formula & functional & remark & formation energy relative to the pure elements [eV/atom] \\
\hline
amorphous Hf25.6Mg6.1Ga4.3O63.9 & ML-r2SCAN+rVV10 & a learned potential made the glass & -3.5 \\
amorphous Y22.2Si7.4Zr7.4O63 & ML-r2SCAN+rVV10 & a learned potential made the glass & -3.7 \\
amorphous Ti16.4Ta7.1Hf4.8Zr3.9O67.8 & ML-r2SCAN+rVV10 & a learned potential made the glass & -3.3 \\
amorphous Al25.1W6.4Hf3.9O64.6 & ML-r2SCAN+rVV10 & a learned potential made the glass & -3.0 \\
amorphous Al–Si–O–N (40.2 at.% Al, 1.2 at.% Si, 50.4 at.% O and 8.2 at.% N) & ML-r2SCAN+rVV10 & a learned potential made the glass & -2.9 \\
amorphous LiAsSe (atomic ratio Li:As:Se = 45:32:23) & ML-r2SCAN+rVV10 & a learned potential made the glass & -0.7 \\
Si–W–B–O glass (26.97 at.% Si, 4.17 at.% W, 0.96 at.% B and 67.9 at.% O) & ML-r2SCAN+rVV10 & a learned potential made the glass & -2.8 \\
amorphous Cu7H3 (2.411 g/cc) & ML-r2SCAN+rVV10 & a learned potential made the glass & 0.3 \\
amorphous SiB:H (16 at.% Si, 76 at.% B and 8 at.% H, 1.953 g/cc) & ML-r2SCAN+rVV10 & a learned potential made the glass & 0.3 \\
amorphous Mg26.8P10.9Ba4.2O58.2 & ML-r2SCAN+rVV10 & a learned potential made the glass & -2.9 \\
amorphous GeAsTe3 & ML-r2SCAN+rVV10 & a learned potential made the glass & 0.1 \\
amorphous GePSeS (atomic ratio Ge:P:Se:S = 45:13:35:7) & ML-r2SCAN+rVV10 & a learned potential made the glass & -0.1 \\
amorphous Hf–Al–La–Sr–O–N (20.3 at.% Hf, 9.7 at.% Al, 6.9 at.% La, 3.7 at.% Sr, 39.8 at.% O and 19.6 at.% N) & ML-r2SCAN+rVV10 & a learned potential made the glass & -2.9 \\
FeZrGaSi glass (atomic ratio Fe:Zr:Ga:Si = 65:15:9:11) & ML-r²SCAN & a learned potential made the glass & -0.1 \\
FeNiB glass (atomic ratio Fe:Ni:B = 67:8:25) & ML-r²SCAN & a learned potential made the glass & 0.0 \\
amorphous Fe76B15Al5Ti4 & ML-r²SCAN & a learned potential made the glass & 0.0 \\
amorphous Zn20.3Ba14.9Si9.9O55 & ML-r2SCAN+rVV10 & a learned potential made the glass & -2.5 \\
amorphous Si83La12B5 oxynitride with 37% N & ML-r2SCAN+rVV10 & a learned potential made the glass & -2.3 \\
amorphous SiN:H (66 at.% Si, 22 at.% N and 12 at.% H, 2.117 g/cc) & ML-r2SCAN+rVV10 & a learned potential made the glass & -0.2 \\
amorphous Zr55Al17Sn17Ga11 oxide & ML-r2SCAN+rVV10 & a learned potential made the glass & -3.1 \\
amorphous Si–Zr–B–O–N (20.7 at.% Si, 10.5 at.% Zr, 7.8 at.% B, 34.8 at.% O and 26.2 at.% N) & ML-r2SCAN+rVV10 & a learned potential made the glass & -2.2 \\
amorphous Si19.8La10.1B6.1O64 & ML-r2SCAN+rVV10 & a learned potential made the glass & -3.2 \\
WB glass (atomic ratio W:B = 66:34) & ML-r²SCAN & a learned potential made the glass & 0.1 \\
amorphous Si20.1Bi15.8O64 & ML-r2SCAN+rVV10 & a learned potential made the glass & -2.3 \\